{"compound": "PtZn5Au4", "space_group": "No. 123", "method": "ML-DFT-r2SCAN", "reflectance at 450 nm [%]": 58.8}
{"compound": "Hf2Nb6Fe6Si11", "space_group": "I4/mmm", "method": "ML-DFT-r2SCAN", "reflectance at 450 nm [%]": 46.5}
{"compound": "SrGe4Al", "space_group": "No. 216", "method": "ML-DFT-r2SCAN", "reflectance at 450 nm [%]": 57.6}
{"compound": "Zr5TaNi6", "space_group": "No. 1", "method": "ML-DFT-r2SCAN", "reflectance at 450 nm [%]": 51.1}